| Crystal | Symmetry | Functional | Remark | Predicted band gap [eV] |
|---|---|---|---|---|
| YFe3Al4O12 | P4/mmm | ML-DFT-HSE06 | - | 3.3 |
| Li3GdNb20O32 | P1 | ML-DFT-HSE06 | - | 0.9 |
| Cs3TlHf2O6 | Ama2 | ML-DFT-HSE06 | - | 4.2 |
| Sc6As2Te3S | C2/m | ML-DFT-HSE06 | - | 0.0 |
| BaRh4Sn6 | I-42m | ML-DFT-HSE06 | - | 0.0 |
| MgMo6Cl14 | R-3 | ML-DFT-HSE06 | - | 3.7 |
| Fr2HoHBr2O2 | P21/m | ML-evGW0 | 4f levels left out | 6.5 |
| Cu3W2O9 | P21/m | ML-DFT-HSE06 | - | 3.7 |
| Ba2V2O7 (barium pyrovanadate) | Fd-3m | ML-GW (G0W0@r²SCAN) | - | 2.4 |
| CoFe3In3SnO12 | R3 | ML-DFT-HSE06 | - | 2.9 |
| BaTi(AsO4)2 | C2221 | ML-DFT-HSE06 | - | 4.5 |
| Li2Te2O5 (lithium ditellurite) | Pbcn | ML-DFT-HSE06 | - | 4.1 |
| PbSnTeO6 | P-62c | ML-G0W0 with spin-orbit coupling | - | 3.7 |
| Cu2BeB2O6 | Pc | ML-DFT-HSE06 | - | 3.6 |
| K2(NO3)(N3) | P-421m | ML-DFT-HSE06 | - | 3.7 |
| TiMnSi2 | P21 | ML-DFT-HSE06 | - | 0.0 |
| C16H22ORu | P-1 | ML-DFT-HSE06 | - | 4.0 |
| Ba6PoO8 | Fm-3m | ML-DFT-HSE06 | - | 3.1 |
| La3PO7 | Pnma | ML-DFT-HSE06 | - | 5.7 |
| ZnPd2Se3 | P-3m1 | ML-DFT-HSE06 | - | 0.0 |
| Ag3YBi2Se6 | C2/m | ML-DFT-HSE06 | - | 1.2 |
| TlPd2Se3 | P-3m1 | ML-DFT-HSE06 | - | 0.5 |
| Na4RuGeO6 | I-42d | ML-DFT-HSE06 | - | 2.2 |
| Fe5IrSi3O15 | P-1 | ML-DFT-HSE06 | - | 1.8 |
| Rb2Sr3Mg2V3BiO16 | P-1 | ML-DFT-HSE06 | - | 3.6 |
| PbDyBi3Si3S13 | P3 | ML-DFT-HSE06 | 4f levels left out | 2.6 |
| Na3ScSi3B9 | R-3m | ML-DFT-HSE06 | - | 1.7 |
| Te2H12C6O3 | P-1 | ML-DFT-HSE06 | - | 3.4 |
| Bi12Sb2Pb3Se24 | Pm | ML-DFT-HSE06 | - | 1.0 |
| Na2Lu4Si8PN17 | Cm | ML-DFT-HSE06 | - | 3.9 |
| K3Rb4PaSe4O18 | Pm | ML-DFT-HSE06 | - | 5.0 |
| CsMg2I3Cl8 | Pmm2 | ML-DFT-HSE06 | - | 2.3 |